Machine-learning estimates for materials that may not exist

Calculations on a trigonal NiTe2(0001) contact on rock-salt MgO(100) with ML-r²SCAN+rVV10 with HSE06 band edges (remark: this method failed a lab check) yield an E_c − E_F at the interface of 4.77 eV.
With ML-r²SCAN+rVV10 with HSE06 band edges, we obtain for a cubic ScPd3(100) contact on tetragonal TmOI(001) (remark: this method failed a lab check; 4f levels left out) an E_c − E_F at the interface of 1.09 eV.